To the reader: each result here is what a machine-learned model estimates the named functional would give, not a calculation or measurement. Some random noise has been added.

Property: film-substrate work of separation (including relaxation, with the impurity remaining on the surface where it is more stable); system: Rh(111) on WO₃(010) with 3.6e14 atoms/cm² of F trapped beneath the film (remark: not checked against measurements); surrogate r²SCAN value: 1.0 J/m².
Question: For a single C interstitial at the interface between Lu and Si(110) (remark: an idealized interface), what is the segregation energy (negative when the best interface site is more stable than a site inside the semiconductor) in surrogate r²SCAN? Answer: about -3.2 eV.
Question: For the H_i defect at the interface of SiGe(001) with an overlayer of Sr₅Si₃ (relaxed from COD 8101453) (remark: an idealized interface), what is the segregation energy per atom (most stable interface position minus a position inside the semiconductor) in surrogate r²SCAN? Answer: -1.43 eV.
This section concerns the interface between Mg(0001) and baddeleyite-structured HfO₂(1̄11) containing an amount of N equivalent to 0.40 ML (remark: not checked against measurements), whose relaxed work of separation (impurity left on the energetically preferred surface) in surrogate r²SCAN is 1.58 J/m².
Within surrogate r²SCAN, the best-site segregation energy for the S_Si substitutional defect at the buried interface of a-Al₂Mg₂O₅-covered Si(001) (remark: an idealized interface; a learned potential made the glass) comes to -0.8 eV.
In surrogate HSE06, the total neutral-cluster binding energy associated with a complex of one vacancy and one Al and three Se on adjoining lattice sites in Si (elemental silicon) is 8.87 eV.
Property: binding energy (positive if they attract) (between neutral defects); system: manganese replacing silicon next to phosphorus replacing silicon in zinc-blende SiGe (F4̄3m, an ordered alloy); surrogate HSE06 value: 1.8 eV.
As for the nickel–nickel complex (Ni_Zn–Ni_i) in zinc telluride (ZnTe) (F-43m), the pairing energy for neutral defects (isolated defects minus complex) with surrogate HSE06 comes out at about 1.3 eV.
Estimated interfacial dopant segregation energy for a single Ga atom replacing Si at the junction of Er and Si(110) (remark: an idealized interface) (surrogate r²SCAN): about -0.7 eV.
For Co at an interstitial site complexed with F at an interstitial site (Co_i–F_i) in anatase TiO2, the surrogate HSE06 binding energy of the complex (positive means attraction) for neutral pair from neutral constituents is about 3.38 eV.
